Machine-learning estimates, not calculations

We ran ML-estimated r2SCAN+rVV10 on Pnnm Bi2O2S(110) on R-3m CaUO4(01-12) and found that its separation work is 0.4 J m-2.

When I4/mcm Ta5Si3(110) on I4/mcm CuAl2(211) is calculated with ML-estimated r2SCAN+rVV10, the separation work is 3.9 J m-2.

When MoB2(10-14) on a NaCl(100) substrate is calculated with ML-estimated r2SCAN+rVV10 (remark: this method failed a lab check: work of separation), the separation work is 0.6 J m-2.

We ran ML-estimated r2SCAN+rVV10 on Se(10-10) on a Ca2ZnN2(110) substrate and found that its separation work is 0.6 J m-2.

When Mg(10-10) on a Sr2ZnN2(001) substrate is calculated with ML-estimated r2SCAN+rVV10 (remark: this method failed a lab check: work of separation), the separation work is 0.9 J m-2.

When P41212 Ti5Si4(001) on Pnma SrZnO2(101) is calculated with ML-estimated r2SCAN+rVV10 (remark: this method failed a lab check: work of separation), the separation work is 2.4 J m-2.

When Nb3Sn(111) on a Bi2O2S(110) substrate is calculated with ML-estimated r2SCAN+rVV10 (remark: this method failed a lab check: work of separation), the separation work is 2.8 J m-2.

We ran ML-estimated r2SCAN+rVV10 on Ti(0001) bonded to β-gallia-type Al2O3(100) (remark: this method failed a lab check: a work of adhesion's change between two substrates) and found that its ideal work of separation (W_sep) is 1.3 J m-2.

When RuAl(110) bonded to Pd2Si(10−11) is calculated with ML-estimated r2SCAN+rVV10 (remark: this method has passed no lab check, and failed one on pairs that react), the ideal work of separation (W_sep) is 3.4 J m-2.

When R-3m Y2C(0001) on Pnma Ni2Ge(100) is calculated with ML-estimated r2SCAN+rVV10, the separation work is 3 J m-2.

We ran ML-estimated r2SCAN+rVV10 on Zn(0001) on a BaS3(101) substrate (remark: this method failed a lab check: work of separation) and found that its separation work is 0.6 J m-2.

When Cu3Al(021) on a TlBiS2(0001) substrate is calculated with ML-estimated r2SCAN+rVV10 (remark: this method failed a lab check: work of separation), the separation work is 0.6 J m-2.

We ran ML-estimated r2SCAN+rVV10 on Ca2SiO4(100) on a NaBr(100) substrate and found that its separation work is 0.6 J m-2.

When AlNbO4(001) on a LaOBr(001) substrate is calculated with ML-estimated r2SCAN+rVV10, the separation work is 0.3 J m-2.

When HfMo2(110) on a Pa(110) substrate is calculated with ML-estimated r2SCAN+rVV10, the separation work is 4.2 J m-2.

When PdAs2(111) on a fcc Co(111) substrate is calculated with ML-estimated r2SCAN+rVV10, the separation work is 2.9 J m-2.

We ran ML-estimated r2SCAN+rVV10 on NbTe2(20-1) on a HoMg(100) substrate and found that its separation work is 2 J m-2.

When LiC(101) on a Cu2MgSiSe4(010) substrate is calculated with ML-estimated r2SCAN+rVV10, the separation work is 0.3 J m-2.

We ran ML-estimated r2SCAN+rVV10 on V3Sb(110) on a BaGeF6(01-12) substrate (remark: this method failed a lab check: work of separation) and found that its separation work is 1.6 J m-2.

We ran ML-estimated r2SCAN+rVV10 on TiN(100) on a SiO2(001) (I-42d) substrate (remark: this method failed a lab check: work of separation) and found that its separation work is 1.5 J m-2.

We ran ML-estimated r2SCAN+rVV10 on P63/mmc Tc(10-10) on C2/c BiO2(100) (remark: this method failed a lab check: work of separation) and found that its separation work is 2.6 J m-2.

When Fm-3m Pt(111) on R-3m RbHoS2(0001) is calculated with ML-estimated r2SCAN+rVV10 (remark: this method failed a lab check: work of separation), the separation work is 0.5 J m-2.

When SiO2(100) (P41212) on a Rb2O(110) substrate is calculated with ML-estimated r2SCAN+rVV10, the separation work is 3.6 J m-2.

We ran ML-estimated r2SCAN+rVV10 on Ta3AlC2(0001) on a Pm(0001) substrate and found that its separation work is 3.3 J m-2.

When PtTe2(0001) on a MoP(10-11) substrate is calculated with ML-estimated r2SCAN+rVV10, the separation work is 1.5 J m-2.

When Ag(100) on a PtTe(0001) substrate is calculated with ML-estimated r2SCAN+rVV10, the separation work is 1.2 J m-2.

When Sc(0001) bonded to BaSO4(100) is calculated with ML-estimated r2SCAN+rVV10 (remark: this method failed a lab check: a work of adhesion's change between two substrates), the ideal work of separation (W_sep) is 1.1 J m-2.

We ran ML-estimated r2SCAN+rVV10 on SrGa4(112) on an AuI(001) substrate (remark: this method failed a lab check: work of separation) and found that its separation work is 0.4 J m-2.

We ran ML-estimated r2SCAN+rVV10 on P63/mcm Zr5Al3C(10-10) on I-42d AgInS2(110) (remark: this method failed a lab check: work of separation) and found that its separation work is 2.3 J m-2.

When Fm-3m ZrC(100) on P63/mmc Mo2GaC(10-12) is calculated with ML-estimated r2SCAN+rVV10, the separation work is 2 J m-2.

We ran ML-estimated r2SCAN+rVV10 on Pt2Ge(11-21) on a Pd3Sn(111) substrate and found that its separation work is 2.7 J m-2.

When SnS(100) on a CuAlTe2(110) substrate is calculated with ML-estimated r2SCAN+rVV10, the separation work is 0.3 J m-2.